Machine-learning estimates, not calculations

surrogate HSE06 gives an In_Hf substitution beside cadmium in place of one zirconium atom in Hf0.5Zr0.5O2 in hafnia's polar orthorhombic form, with Hf and Zr in alternate (001) planes a binding energy (positive if they attract) (Cd_Zr(0) + In_Hf(0) → Cd_Zr–In_Hf(0)) of 0.6 eV.
ML-predicted HSE06 predicts that a nickel atom at an interstitial site beside germanium replacing a silicon atom in c-Si has a binding energy (positive if they attract) (Ge_Si(0) + Ni_i(0) → Ge_Si–Ni_i(0)) of -0.07 eV.
surrogate HSE06 gives Zr on Al's site next to interstitial Cu in alpha-Al2O3 (space group R-3c) a binding energy (Fermi level at the conduction band's bottom) of 1.29 eV.
ML-HSE06 gives a nearest-neighbor pair of a chromium interstitial and a Mg_Hf substitution in monoclinic HfO2 a binding energy in the neutral charge state of 5.87 eV.